Predictions of a model fitted to DFT.

ML-r2SCAN+rVV10 gives MgHgTe2 (space group P-4m2) a hole mass (in the ab plane) of 0.64 m_e.

ML-DFT (r2SCAN) predicts that Ca5OS4 (space group #119) has a hole mass (in the ab plane) of 1.12 m_e.

ML-DFT (r2SCAN) gives Mg2TeSe (space group #115) a hole mass (in the ab plane) of 0.82 m_e.

ML-DFT (r2SCAN) gives Rb6ZnO4 (space group P63mc) a hole mass (in the ab plane) of 10.4 m_e.

ML-DFT (r2SCAN) gives TiIrF6 (space group #148) a hole mass (in the ab plane) of 7.6 m_e.

ML-r2SCAN+rVV10 gives LiCd2AlS4 (space group I-4) a hole mass (in the ab plane) of 1.35 m_e.

ML-r2SCAN+rVV10 gives Y3Ag3ZrS8 (space group #166) a hole mass (in the ab plane) of 0.82 m_e.

ML-DFT (r2SCAN) gives HgThV2O8 (space group #119) a hole mass (in the ab plane) of 4.1 m_e.

ML-r2SCAN+U+rVV10 gives Tl3ZnMg2Cl9 (space group R3m) a hole mass (in the ab plane) of 1.51 m_e.

ML-r2SCAN+rVV10 gives Cs3MgCd2F9 (space group #164) a hole mass (in the ab plane) of 2.47 m_e.

ML-DFT (r2SCAN) predicts that BaRuF6 (space group #166) has a hole mass (in the ab plane) of 21.4 m_e.

ML-r2SCAN+rVV10 predicts that AgZn2GaSe4 (space group #121) has a hole mass (in the ab plane) of 0.76 m_e.

ML-r2SCAN+rVV10 gives CsAuF2I (space group #139) a hole mass (in the ab plane) of 0.277 m_e.

ML-DFT (r2SCAN) predicts that K3Sn2PaO6 (space group P-3m1) has a hole mass (in the ab plane) of 1.21 m_e.

ML-DFT (r2SCAN) predicts that YCuCdAs2 (space group #162) has a hole mass (in the ab plane) of 0.260 m_e.

ML-r2SCAN+rVV10 predicts that Ba4H4BrCl3 (space group #99) has a hole mass (in the ab plane) of 2.56 m_e.

ML-DFT (r2SCAN) predicts that Li2Np6Se3O7 (space group #164) has a hole mass (in the ab plane) of 7.3 m_e.

ML-r2SCAN+U predicts that Ag2MnF6 (space group #147) has a hole mass (in the ab plane) of 7.8 m_e.

ML-r2SCAN+rVV10 gives Cs2AgAlI6 (space group P-3m1) a hole mass (in the ab plane) of 0.91 m_e.

ML-DFT (r2SCAN) predicts that YHS (space group #194) has a hole mass (in the ab plane) of 0.296 m_e.

ML-r2SCAN+U+rVV10 predicts that Cs2Li6Fe2Pd3I20 (space group #121) has a hole mass (in the ab plane) of 1.98 m_e.

ML-DFT (r2SCAN) gives ScMoN3 (space group #161) a hole mass (in the ab plane) of 1.43 m_e.

ML-r2SCAN+rVV10 predicts that CeYH2I2Br2 (space group #115) has a hole mass (in the ab plane) of 19.9 m_e.

ML-r2SCAN+rVV10 predicts that CsAuBr2Cl (space group #139) has a hole mass (in the ab plane) of 0.140 m_e.